# Output of a DFT surrogate for materials that may not exist

| Compound | Space group | Case | Theory | Remark | Result |
|---|---|---|---|---|---|
| amorphous tantalum scandium silicon oxide (Sc/(Ta+Sc+Si) = 0.3, Si/(Ta+Sc+Si) = 0.16) | - | - | ML-r2SCAN+rVV10 | a learned potential made the glass | per-atom formation energy -3.23 eV per atom |
| aluminum orthoniobate (AlNbO<sub>4</sub>) | P2/c | - | ML-HSE06 | - | high-frequency relative permittivity 4.38 |
| Td-MoTe<sub>2</sub>/PdS<sub>2</sub> monolayer junction | - | - | ML-r2SCAN+rVV10 | - | unrelaxed work of separation W<sub>sep</sub> 0.28 J/m2 |
| Li7Sb5O12 | P1 | - | ML-r2SCAN+U | - | electron effective mass m* 1.24 m_e |
| Sc<sub>3</sub>SnO | P4/mbm | (301) facet | ML-r2SCAN | - | E<sub>vac</sub> − E<sub>F</sub> 3.32 eV |
| V<sub>2</sub>Pd<sub>3</sub>Au<sub>2</sub> | P-1 | - | ML-r2SCAN | - | bare plasma frequency ω<sub>pl</sub> 2.55 eV |
| MgSeO<sub>4</sub>·3H<sub>2</sub>O | P2<sub>1</sub>3 | at 300 K | ML-r2SCAN | - | k<sub>L</sub> (no isotope scattering) 1.82 W/(m·K) |
| Pt-terminated PtCoO<sub>2</sub> (0001)–Bi (0001) interface | - | - | ML-r2SCAN+rVV10 | this method failed a lab check | interfacial cleavage energy 2.80 J/m2 |
| Se<sub>2</sub>Si | Fm-3m | Se<sub>i</sub> center | ML-r2SCAN with HSE06 band edges | further charges may be stable | (0/+) defect level above the top of the valence band 0.48 eV |
| In0.9375Al0.0625As/CdS on CdS(110) | - | - | ML-HSE06 with spin–orbit coupling | this method failed a lab check | conduction band step from the first layer to the second layer 0.06 eV |
| Ba3CaMn4Sn2O16 | P3m1 | - | ML-r2SCAN+U and HSE06 | - | high-frequency relative permittivity 4.84 |
| Pt<sub>11</sub>Ga<sub>4</sub> | P4<sub>2</sub>/mnm | - | ML-r2SCAN | - | ΔH<sub>f</sub> -0.48 eV per atom |
| GaAs<sub>1−x</sub>P<sub>x</sub> (x = 0.625)/Al<sub>0.25</sub>Ga<sub>0.75</sub>As<sub>0.1875</sub>P<sub>0.8125</sub> heterostructure (substrate: In<sub>0.25</sub>Ga<sub>0.75</sub>As(110)) | - | - | ML-HSE06 with spin–orbit coupling | this method failed a lab check | conduction band step from the first layer to the second layer 0.10 eV |
| Tm2CuPt2S8 | Cm | (10-1) surface | ML-r2SCAN | - | F adsorption energy (r2SCAN) -0.21 eV |
| amorphous bismuth germanium oxide (Ge/(Bi+Ge) = 0.41) | - | - | ML-r2SCAN+rVV10 | a learned potential made the glass | per-atom formation energy -1.51 eV per atom |
| amorphous Ni45Y23Ta32 | - | - | ML-r2SCAN | a learned potential made the glass | ρ 9.99 g/cm³ |
| BaDy<sub>2</sub>NiO<sub>5</sub> | Immm | (010) facet, from the bulk band edges | ML-r2SCAN+U | 4f levels left out | ionization potential 5.57 eV |
| RbCuBr<sub>2</sub>F | C2 | - | ML-r2SCAN+rVV10 | - | electron effective mass m* 5.0 m_e |
| tantalum diphosphide (TaP<sub>2</sub>) | Cmc2<sub>1</sub> | - | ML-r2SCANh | - | estimated bandgap energy 0.00 eV |
| LaCuSeS | P213 | temperature: 300 | ML-r2SCAN+rVV10 | - | lattice contribution to the thermal conductivity at room temperature (directional average, single isotope per element, r2SCAN + BTE) 1.05 W/(m·K) |
| C12H11NO2W | P-1 | - | ML-r2SCAN+rVV10 | - | effective mass of a hole (m*<sub>h</sub>) 13.1 m_e |
| InBi/InAlAs<sub>2</sub> (110) Schottky contact | - | - | ML-r2SCAN | - | interfacial energy 0.49 J/m2 |
| AlTaVO<sub>6</sub> | P4<sub>2</sub>nm | - | ML-r2SCAN+U+rVV10 | - | G-modulus 133 GPa |
| TaB (111)–Au (001) interface | - | - | ML-r2SCAN+rVV10 | this method failed a lab check | interfacial cleavage energy 3.15 J/m2 |